Rough figures, taken from calculations and perturbed at random

When a complex of a Ge_Si substitution and substitutional Ge on the Si sublattice in quartz (SiO2) in P3221 is calculated with approximate HSE06 (remark: Ge_Si–Ge_Si(-2) has rearranged away from the named sites; some electrons of Ge_Si–Ge_Si(-2) may be the host's own; the host may rearrange around Ge_Si–Ge_Si(-2)), the ε(0/-2) referenced to the valence band edge is 6.59 eV.
When substitutional Ti on the Hf site adjacent to an interstitial H atom in polar orthorhombic HfO2 is calculated with approximate HSE06, the transition level above valence band (0/-2) is 3.99 eV.
We ran approximate HSE06 on one Pt atom in place of a host Si atom next to substitutional Al on the Si site in Si-I and found that its charge-neutral pair binding energy is 1.35 eV.
When the complex formed by a vanadium dopant on a Si site and interstitial F in 4H-carborundum in P63mc is calculated with approximate HSE06 hybrid DFT, the Eb (positive = bound) for vanadium(Si)× + F(i)• → (vanadium(Si)-F(i))• is 1.01 eV.
When the nearest-neighbour configuration of the B_Ga substitutional defect and C at a site normally held by N in wurtzite GaN in P63mc is calculated with approximate HSE06 (remark: B_Ga–C_N(+3) has rearranged away from the named sites), the location of ε(+3/0) above the valence band edge is 0.82 eV.
We ran approximate HSE06 on a nearest-neighbor pair of F on the O site and C replacing an O atom in α-Al2O3 in R-3c and found that its pair binding energy at total charge 0 is 0.73 eV.
When a nearest-neighbor pair of Sc in place of one Zr atom and N on the O site in monoclinic ZrO2 is calculated with approximate HSE06, the transition level above valence band (+2/+1) is 2.02 eV.
When a complex of a C_O substitution and a tin atom occupying a gallium site in monoclinic Ga2O3 is calculated with approximate HSE06, the binding energy at E_F = the conduction band's bottom is 1.62 eV.